Estimated by a model fitted to DFT

A N atom occupying an O site next to an O atom at an interstitial site in β-Ga2O3 was studied in estimated HSE06, where its binding energy (positive if they attract) (N_O(+1) + O_i(+1) → N_O–O_i(+2)) equals 1.64 eV.
A complex of one C atom in place of a host O atom and a single K atom replacing Hf at nearest-neighbour separation in ferroelectric orthorhombic HfO2 was studied in surrogate HSE06, where its binding energy at E_F = mid-gap equals 3.37 eV.
Within ML-HSE06, Cu on Al's site next to interstitial F in α-Al2O3 is found to have a binding energy of the pair in charge state -2 of 0.15 eV.